Machine-learning estimates, not calculations

| Crystal | Space group | Case | Functional | Remark | Result |
|---|---|---|---|---|---|
| tetragonal SrTiO3 | I4/mcm | single Lu atom replacing Sr next to one Al atom in place of a host Ti atom | estimated HSE06 | - | Fermi-level-dependent binding energy at the conduction band's bottom -0.09 eV |
| Si | - | Si-site N with an adjacent Si vacancy [+1], diamond-cubic | surrogate HSE06 | - | rate-limiting migration barrier 3.01 eV |
| CaF2 | Fm-3m | diffusing Te interstitials in charge state 0, fluorite-type | ML-estimated r2SCAN | - | migration barrier 0.68 eV |
| monoclinic HfO2 | P21/c | Cd on the Hf site paired with an extra, interstitial Ni atom | ML-predicted HSE06 | - | neutral complex dissociation energy 4.97 eV |
| α-quartz SiO2 | - | nearest-neighbor pair of a niobium atom occupying a silicon site and substitutional nitrogen on the oxygen sublattice | ML-HSE06 | shallow levels aren't counted | energy of the -1/-2 transition above the valence band top 7.22 eV |
| cubic BN | - | Cl_N-F_i complex | surrogate HSE06 | - | complex binding energy with E_F at the conduction band's bottom 1.21 eV |
| ZnSe | - | vacancy-assisted C on Zn sites (with V_Zn) in the -2 charge state, zinc-blende | estimated r2SCAN | - | hopping barrier for long-range diffusion 2.06 eV |
| α-Al2O3 | - | Sn_Al substitution beside substitutional tin on the aluminum sublattice | ML-HSE06 | shallow levels aren't counted | ε(0/-2) above the valence band maximum 6.24 eV |
| monoclinic ZrO2 | - | complex of Mn substituting for Zr and Nb replacing a Zr atom | ML-predicted HSE06 | shallow levels aren't counted | -1/-2 level relative to the VBM 4.22 eV |
| β-Si3N4 | - | nearest-neighbor pair of a V_Si vacancy and a boron atom occupying a silicon site | estimated HSE06 | - | binding energy evaluated at the conduction band's bottom -1.72 eV |
| GaSb | F-43m | Cd hopping via vacancies, zinc-blende, on Ga's site, paired with a vacancy of Ga, charge -4 | estimated r2SCAN | - | diffusion barrier 1.98 eV |
| zinc-blende GaP | - | Si_Ga with a neighbouring V_Ga, q = -2 | surrogate HSE06 | - | rate-limiting migration barrier 2.67 eV |
| wurtzite BeO | - | S on O's site next to Si on Be's site | surrogate HSE06 | shallow levels aren't counted | transition level above valence band (+2/0) 6.05 eV |
| rhombohedral LaAlO3 | - | Ta at a site normally held by La as a nearest neighbour of one In atom in place of a host La atom | estimated HSE06 | - | pair binding energy (In_La(0) + Ta_La(0) → In_La–Ta_La(0)) 0.12 eV |
| bulk 2H-MoS2 | - | Ni in interstitial configuration [+1] | ML-estimated r2SCAN | - | rate-limiting migration barrier 0.6 eV |
| zinc-blende GaAs | - | nearest-neighbour configuration of Na occupying one Ga site and W on the Ga sublattice | ML-estimated HSE06 | shallow levels aren't counted | transition level above valence band (+1/0) 0.5 eV |
| 4H-SiC | - | substitutional scandium on the silicon sublattice beside a potassium atom occupying a silicon site | ML-HSE06 | - | fixed-charge binding energy (q = -1) 0.34 eV |
| alpha-GaN | - | S-on-N substitution as a nearest neighbour of Ti on the Ga sublattice | estimated HSE06 | - | binding energy (positive if they attract) (between neutral defects) 0.29 eV |
| AlAs | - | N on As moving with a neighbouring V_As, q = -2, zinc-blende | ML-predicted r2SCAN | - | migration barrier 2.63 eV |
| wurtzite ZnO | - | Cl at an O site paired with a C interstitial | ML-HSE06 | - | Fermi-level-dependent binding energy at the conduction band's bottom -0.19 eV |
| Si2N2O | Cmc21 | Sn-on-Si substitution with substitutional Mo on the Si site as its nearest neighbour | ML-HSE06 | shallow levels aren't counted | E(-1/-2) − E_VBM 4.89 eV |
| cubic Y2O3 | - | complex of one Zr atom in place of a host Y atom and Mg substituting for Y at nearest-neighbour separation | ML-predicted HSE06 | shallow levels aren't counted | transition level above valence band (+1/0) 0.73 eV |
| periclase (MgO) | - | As substituting for Mg paired with a B_Mg substitution | estimated HSE06 | shallow levels aren't counted | +2/0 ionization level above the VBM 4.3 eV |
| rutile GeO2 | P42/mnm | nearest-neighbor pair of a Fe atom at an interstitial site and a Si_Ge substitution | estimated HSE06 | - | reaction energy gain for Si_Ge(0) + Fe_i(+2) → Si_Ge–Fe_i(+2) 0.26 eV |
| wurtzite AlN | - | Fe_Al-Ga_Al pair | estimated HSE06 | shallow levels aren't counted | transition level above valence band (0/-1) 3.39 eV |
| bixbyite In2O3 | - | complex of Si at a site normally held by O and a single In vacancy at nearest-neighbour separation | estimated HSE06 | shallow levels aren't counted | +5/+3 thermodynamic level (from VBM) 1.4 eV |
| diamond (C) | - | one Ni atom in an interstitial position as a nearest neighbour of Be occupying one C site | ML-HSE06 | - | binding energy (positive if they attract) (Be_C(-2) + Ni_i(+1) → Be_C–Ni_i(-1)) 3.77 eV |